A fitted model's guesses:

Be4Zn4Sb4Te3S3 (I4/mmm), temperature: 300 | ML-r2SCAN+rVV10 | direction-averaged phonon thermal conductivity of the isotopically pure crystal at 300 K from the Boltzmann transport equation with r2SCAN: 9.9 W/(m K)
Lu2Al3C3N (P63/mmc), evaluated at temperature T = 300 K | ML-r²SCAN | kL (no isotope scattering): 13.5 W/(m K)
Tb2As12Se9S9 (C2/c) | ML-r2SCAN+rVV10 | direction-averaged phonon thermal conductivity of the isotopically pure crystal at 300 K from the Boltzmann transport equation with r2SCAN: 0.82 W/(m K)
Sr2SnS3F2 (Pnma) | ML-r²SCAN | direction-averaged phonon thermal conductivity of the isotopically pure crystal at 300 K from the Boltzmann transport equation with r2SCAN: 2.09 W/(m K)
AgFeCdGeS4 (I-4) | ML-r²SCAN | direction-averaged phonon thermal conductivity of the isotopically pure crystal at 300 K from the Boltzmann transport equation with r2SCAN: 1.79 W/(m K)
KFeSe2 (C2/c), at 300 K | ML-r2SCAN+rVV10 | kL (no isotope scattering): 1.26 W/(m K)
Ba3Ca2AgAs5 (C2), evaluated at temperature T = 300 K | ML-r2SCAN+rVV10 | kL (no isotope scattering): 1.26 W/(m K)
MgMnBr4 (P2/m), evaluated at temperature T = 300 K | ML-r2SCAN+U+rVV10 | kL (no isotope scattering): 2.62 W/(m K)
CaAgSF (P4/nmm), at 300 K | ML-r2SCAN+U | kL (no isotope scattering): 1.43 W/(m K)
Ca5V2Te2 (Cmce), evaluated at temperature T = 300 K | ML-r2SCAN+rVV10 | kL (no isotope scattering): 1.47 W/(m K)
MgGe5Te6 (C2/m), evaluated at temperature T = 300 K | ML-r2SCAN+rVV10 | kL (no isotope scattering): 1.61 W/(m K)
La5Y3O12 (I212121), evaluated at temperature T = 300 K | ML-r²SCAN | kL (no isotope scattering): 6.0 W/(m K)
Zn2TeSe (R3m) | ML-r²SCAN | direction-averaged phonon thermal conductivity of the isotopically pure crystal at 300 K from the Boltzmann transport equation with r2SCAN: 12.2 W/(m K)
TiP2S6 (Fdd2), evaluated at temperature T = 300 K | ML-r²SCAN | kL (no isotope scattering): 2.29 W/(m K)
C2H8AgClN2O4 (P21/c), at 300 K | ML-r2SCAN+rVV10 | kL (no isotope scattering): 1.02 W/(m K)
MgZrN2 (I-42d) | ML-r²SCAN | direction-averaged phonon thermal conductivity of the isotopically pure crystal at 300 K from the Boltzmann transport equation with r2SCAN: 41 W/(m K)
Ga4As3P (P-43m) | ML-r2SCAN+rVV10 | direction-averaged phonon thermal conductivity of the isotopically pure crystal at 300 K from the Boltzmann transport equation with r2SCAN: 41 W/(m K)
half-Heusler TmPtSb, evaluated at temperature T = 300 K | ML-r²SCAN | kL (no isotope scattering): 7.1 W/(m K)
Ag2ScBSe4 (Pmn21), evaluated at temperature T = 300 K | ML-r2SCAN+rVV10 | kL (no isotope scattering): 0.50 W/(m K)
ScAg2BiO4 (C2/c), evaluated at temperature T = 300 K | ML-r²SCAN | kL (no isotope scattering): 4.2 W/(m K)
K3InO3 (C2/m), at 300 K | ML-r²SCAN | kL (no isotope scattering): 1.40 W/(m K)
NbO(PO4) (Cmc21), at 300 K | ML-r²SCAN | kL (no isotope scattering): 3.7 W/(m K)
Sr3Mg3AlSbN4 (C2/c), evaluated at temperature T = 300 K | ML-r²SCAN | kL (no isotope scattering): 3.4 W/(m K)
Cs2Nd2AsP7O24 (P42/m), evaluated at temperature T = 300 K | ML-r²SCAN | kL (no isotope scattering): 1.01 W/(m K)
KBe6TlCd27S35 (P21/c) | ML-r²SCAN | direction-averaged phonon thermal conductivity of the isotopically pure crystal at 300 K from the Boltzmann transport equation with r2SCAN: 1.46 W/(m K)
Na6Bi2Mn2HgCdO12 (P-42m), temperature: 300 | ML-r²SCAN | direction-averaged phonon thermal conductivity of the isotopically pure crystal at 300 K from the Boltzmann transport equation with r2SCAN: 1.72 W/(m K)
NdFeO3 (Pnma), evaluated at temperature T = 300 K | ML-r2SCAN+U | kL (no isotope scattering): 6.0 W/(m K)
SrSi3NiSbO12 (C2/m), evaluated at temperature T = 300 K | ML-r²SCAN | kL (no isotope scattering): 4.0 W/(m K)
Nb2Pd3Se4S4 (P-42m) | ML-r2SCAN+rVV10 | direction-averaged phonon thermal conductivity of the isotopically pure crystal at 300 K from the Boltzmann transport equation with r2SCAN: 8.7 W/(m K)
CaMg3V2N6 (P-1) | ML-r²SCAN | direction-averaged phonon thermal conductivity of the isotopically pure crystal at 300 K from the Boltzmann transport equation with r2SCAN: 5.9 W/(m K)
Cs2NaBiTe3 (P213), temperature: 300 | ML-r2SCAN+rVV10 | direction-averaged phonon thermal conductivity of the isotopically pure crystal at 300 K from the Boltzmann transport equation with r2SCAN: 0.245 W/(m K)
Ba3PoO6 (I-42d), evaluated at temperature T = 300 K | ML-r2SCAN+U | kL (no isotope scattering): 0.96 W/(m K)